Estimates for ideal, clean interfaces

tetragonal WSi2(001)/tetragonal FeF2(001) by surrogate r2SCAN+rVV10 (remark: this method failed a lab check: work of separation) => ideal work of separation 1.6 J/m2
P-3m1 Ta2C(0001) on P21/c SrBiO3(011) by surrogate r2SCAN+rVV10 (remark: this method failed a lab check: work of separation) => ideal work of separation 3.8 J/m2
cubic CeO2(111)/rhombohedral Ga2O3(0001) by surrogate r2SCAN+rVV10 => ideal work of separation 0.87 J/m2
tetragonal In(101)/hexagonal YbSi2(10-11) by surrogate r2SCAN+rVV10 => ideal work of separation 1.08 J/m2
W(110) [Im-3m]/tetragonal MnF2(100) by surrogate r2SCAN+rVV10 (remark: this method failed a lab check: work of separation) => ideal work of separation 1.54 J/m2
Pm-3m BaSnO3(100) on Fm-3m SrS(100) by surrogate r2SCAN+rVV10 => ideal work of separation 2.33 J/m2
orthorhombic Mo2C(010)/hexagonal Ru(10-11) by surrogate r2SCAN+rVV10 => ideal work of separation 5.23 J/m2
cubic MgCu2(110)/tetragonal FeNi(100) by surrogate r2SCAN+rVV10 => ideal work of separation 3.89 J/m2
tetragonal Y2BiO2(001)/cubic Pt(100) by surrogate r2SCAN+rVV10 => ideal work of separation 4.03 J/m2
tetragonal Gd2BiO2(103)/cubic NiAl(110) by surrogate r2SCAN+rVV10 => ideal work of separation 1.42 J/m2
TaN(10-11) [P-6m2]/hexagonal HfB2(0001) by surrogate r2SCAN+rVV10 => ideal work of separation 5.03 J/m2
P-3m1 Ta2C(01-11) on R-3m Ca2Pt3O8(0001) by surrogate r2SCAN+rVV10 (remark: this method failed a lab check: work of separation) => ideal work of separation 4.09 J/m2